ML-r2SCAN on a learned potential's paths predicts that Ca migration by the vacancy mechanism in Ca3CuO4 [Pmmm] (charge: 3, path: the easiest) has an activation barrier for hopping of 1.14 eV.
ML-DFT-r2SCAN gives trigonal Sc₈Ta₂Ru₅Rh₅ [P3m1] a modulus of rigidity of 78 GPa.
ML-HSE06+SOC predicts that the Al₀.₈₁₂₅Ga₀.₁₈₇₅As₀.₉₃₇₅P₀.₀₆₂₅/Hg₀.₁₂₅Cd₀.₈₇₅S₀.₀₆₂₅Se₀.₈₇₅Te₀.₀₆₂₅ heterojunction, coherently strained to (001)-oriented InAs (remark: this method failed a lab check) has a valence band step from Hg₀.₁₂₅Cd₀.₈₇₅S₀.₀₆₂₅Se₀.₈₇₅Te₀.₀₆₂₅ to Al₀.₈₁₂₅Ga₀.₁₈₇₅As₀.₉₃₇₅P₀.₀₆₂₅ of 0.54 eV.
ML-DFT-r2SCAN gives orthorhombic CsKSnO₃ [Cmcm] a predicted electronic band gap of 2.89 eV.
ML-r2SCAN with HSE06's shift predicts that amorphous Si₁₃.₈Y₁₂.₃B₁₁.₂O₆₂.₈ (remark: a learned potential made the glass; this method failed a lab check) has a predicted Tauc optical gap of 6.56 eV.
ML-r2SCAN+rVV10 predicts that monoclinic Rb₂Hg₃I₈ [Cm] has an effective mass of electrons of 0.48 m₀.
ML-r2SCAN+rVV10 with HSE06 band edges predicts that Fm-3m CoSi2(111) on P-3m1 Ge2Sb2Te5(0001) (remark: this method failed a lab check) has an n-type Schottky barrier of 0.12 eV.
ML-DFT-r2SCAN gives Na3In3TcO8 [R-3m] a hole effective mass of 5.9 m₀.